The numbers that follow are not calculations or measurements: all are machine-learned estimates of what the specified method would give. Some random noise has been added.

In the case of H at a site normally held by O and Nb substituting for Ce on neighbouring sites in fluorite CeO2, the pair dissociation energy (energy needed to split the neutral pair into isolated neutral defects) from surrogate HSE06 is about 2.4 eV.
Modelling LiYF4(101) (scheelite structure) covered first with 7.7e14 Cl atoms per square centimetre and then with Ta(110) (remark: this method failed a lab check: a work of adhesion's change between two substrates) with surrogate r2SCAN+rVV10, one finds that the relaxed film-substrate work of separation is 0.39 J/m².
The surrogate r2SCAN prediction for the relaxed separation energy per unit area of the Sn(100)/SiO2(111) (α-cristobalite structure) boundary decorated with Cl at 0.92 monolayer coverage (remark: not checked against measurements) is 0.17 J/m².
If you need the neutral complex binding energy for the nearest-neighbour configuration of As substituting for O and an interstitial vanadium atom in bixbyite In2O3, surrogate HSE06 gives 2.4 eV.
As for the Cu interstitial at the boundary between Si(001) and a film of amorphous HfO2 (remark: an idealized interface; a learned potential made the glass), the best-site segregation energy with surrogate r2SCAN comes out at -0.24 eV.
For the work of separation for the Al(111)-on-MoO2(010) (tugarinovite structure) interface carrying S at a dose of 1.2e15 cm^-2 (remark: not checked against measurements), the surrogate r2SCAN value is about 0.6 J/m2.
Next is the nearest-neighbour configuration of F at an interstitial site and a single Ta atom replacing Si in silicon, where surrogate HSE06 puts the neutral complex binding energy at 2.1 eV.
The value we adopt for the surrogate HSE06 binding energy (cost of moving the two defects far apart, all species neutral) of Bi occupying one W site and the Cl_i defect on neighbouring sites in bulk 2H-WSe2 is about 0.93 eV.
We report the surrogate r2SCAN relaxed interfacial work of separation for ZrO2(101) (tetragonal zirconia structure) coated with Cu(111), with Cl impurities at 6.6e14 cm⁻² at the boundary (remark: not checked against measurements) as 0.25 J/m².
For a system consisting of Te occupying one N site paired with Ti at an interstitial site at nearest-neighbour distance in Si3N4 (P63/m), the surrogate HSE06 binding energy (neutral pair relative to its separate neutral parts, positive if bound) is -0.2 eV.
As for Al substituting for La and vanadium substituting for La side by side in hexagonal La2O3 (remark: all defects neutral), the pair binding energy with surrogate HSE06 comes out at 0.5 eV.
Within the surrogate HSE06 approximation, the pair binding energy (neutral charge states, negative if unbound) for the Ca-on-Mo substitution with substitutional Re on the Mo site as its nearest neighbour in monolayer MoS2 takes the value 0.9 eV.
Using surrogate HSE06, we find that the neutral complex binding energy for the nearest-neighbour pair of substitutional Be on the In site and Ti at a site normally held by In in bixbyite In2O3 is about 2.58 eV.
Estimated segregation energy (dopant energy at the best interface site minus that inside the semiconductor) for substitutional Bi on the Si site at the interface of Ni5Ga3 on Si(001) (remark: an idealized interface) (surrogate r2SCAN): about -1.07 eV.
For Sc at an interstitial site located at the SiGe(110)/PtSi boundary (remark: an idealized interface), the surrogate r2SCAN dopant segregation energy (positive if the dopant prefers the semiconductor interior to every interface site) is about -3.2 eV.
With exchange and correlation described by surrogate r2SCAN, the segregation energy for Sb substituting for Si at the amorphous Ti0.8B0.2O1.63N0.18/SiGe(001) interface (remark: an idealized interface; a learned potential made the glass) is -0.4 eV.
Within surrogate HSE06, the pairwise binding energy for one Au atom in place of a host Al atom and Cl at an interstitial site on neighbouring sites in AlN (remark: all defects neutral) comes to about 1.8 eV.
Using surrogate r2SCAN, we find that the best-site segregation energy for substitutional Se where ScRh meets SiGe(110) (remark: an idealized interface) is -1.2 eV.
